formula, space group, system, method, remark, result
melt-quenched amorphous 69GeO2·31SrO, -, -, ML-r2SCAN, a learned potential made the glass, energy of formation -2.41 eV atom⁻¹
"Al0.125Ga0.875As0.5Sb0.5/In0.5625Ga0.4375As0.8125Sb0.1875, (001) orientation, at the in-plane lattice constant of In0.375Ga0.625Sb", -, -, ML-HSE06 + SOC, this method failed a lab check, valence-band edge of the first layer above that of the second layer 0.14 eV
GaN(10-10)/PtSn2 interface, -, -, ML-r2SCAN with HSE06 band edges, this method failed a lab check, Schottky barrier to the conduction band 1.15 eV
Ca2V2O7, C2/m, interstitial H, ML-DD-RSH-CAM, further charges may be stable, (+1/0) level relative to the valence band maximum 3.39 eV
InTl, Pm-3m, (311) surface, ML-r2SCAN+rVV10, -, surface energy 0.49 J/m2
melt-quenched amorphous Bi15Ge9Sb12Se64, -, -, ML-r2SCAN+rVV10, a learned potential made the glass, tensile modulus 18.5 GPa
CuCd(OH)Cl2, "P-3m1, no. 164", -, ML-HSE06, -, estimated energy gap 2.20 eV
melt-quenched amorphous Ga53Se9S38, -, -, an ML model of a learned potential, -, ρ 3.92 g/cc
RhPd3Si4, "Pm, no. 6", -, ML-r2SCAN, -, Drude plasma frequency 4.28 eV
Y2BiWO8 (111) surface, "Cmmm, no. 65", -, ML-r2SCAN+rVV10, -, surface energy 0.90 J/m2
rhombohedral SrCN2(01-12)/trigonal Se(10-10) heterointerface, -, -, ML-r2SCAN+rVV10 with HSE06 band edges, -, valence-band edge of the film above that of the substrate -0.20 eV
Ba2ScTaO6, "Fm-3m, no. 225", "neutral oxygen monovacancy, oxygen-rich environment", ML-r2SCAN, -, ΔEf 7.03 eV
VMoIr6 (0001) surface, "P-6m2, no. 187", -, ML-RPBE, -, ΔE_N (RPBE) -0.70 eV
SrPt (010) surface, "Cmcm, no. 63", -, ML-r2SCAN, -, work function Φ 2.47 eV
Bi2TeS2, "R3m, no. 160", "neutral sulfur monovacancy, sulfur-rich environment", ML-r2SCAN+rVV10, -, ΔEf 1.85 eV
"GaP0.125As0.875/AlSb0.25As0.75, (001) orientation, at the in-plane lattice constant of GaAs", -, -, ML-HSE06 + SOC, this method failed a lab check, conduction-band edge of the second layer above that of the first layer -0.05 eV
K2Sn2O3, "R-3m, no. 166", T = 300 K, ML-r2SCAN, -, isotopically pure κph 1.93 W/(m K)
trigonal TiSe2(0001)/trigonal SrMg2N2(0001) junction, -, -, ML-r2SCAN+rVV10, this method failed a lab check, work of separation 0.77 J/m2
GeSbTe3, "P21/m, no. 11", -, ML-r2SCAN+rVV10, -, estimated energy gap 0.00 eV
melt-quenched amorphous Si0.53Al0.28Y0.14Ti0.05O1.392N0.265, -, -, ML-r2SCAN, a learned potential made the glass, energy of formation -2.78 eV atom⁻¹
magnesium hexafluorogermanate (01-12) surface, "R-3, no. 148", from the bulk band edges, ML-HSE06, -, ionization energy 12.06 eV
Y2Co3Si5, Ibam, (021) surface, ML-r2SCAN, -, work function Φ 4.08 eV
melt-quenched amorphous Si0.44Ge0.38W0.18O1.869N0.208, -, -, ML-r2SCAN+rVV10, a learned potential made the glass, formation energy E_f -2.19 eV atom⁻¹
melt-quenched amorphous Hf0.95Zr0.05O1.063N0.624, -, -, ML-r2SCAN+rVV10, a learned potential made the glass, tensile modulus 165 GPa
ZnTaO3F, "P-1, no. 2", -, ML-PBEsol+U, -, static relative permittivity 13.8
Ce3ONS2, "C2/m, no. 12", -, ML-r2SCAN, -, modulus of rigidity (G) 39.5 GPa
Nd2Hf2O7, Fd-3m, -, ML-HSE06, 4f levels left out, estimated energy gap 5.45 eV
LiLaLuBiO6, "P21, no. 4", indium substitutional on lutetium, ML-r2SCAN with HSE06 band edges, further charges may be stable, (+1/0) level relative to the valence band maximum 0.71 eV
melt-quenched amorphous Mg0.54Al0.46O0.93N0.2, -, -, ML-r2SCAN, a learned potential made the glass, ε(0) 9.6
"cubic NaF(100)/hexagonal AlN(10-10) junction, fit 2", -, -, ML-r2SCAN+rVV10, this method failed a lab check, work of separation 1.06 J/m2
melt-quenched amorphous Bi32As5Te22Se41, -, -, ML-r2SCAN, a learned potential made the glass, ε(0) 30.4
"β-Ga1.5In0.5O3/β-Al0.5In0.25Ga1.25O3, (010) orientation, at the in-plane lattice constant of β-Ga2O3", -, -, an ML model of a dielectric-dependent hybrid + SOC, this method failed a lab check, valence-band edge of the first layer above that of the second layer -0.05 eV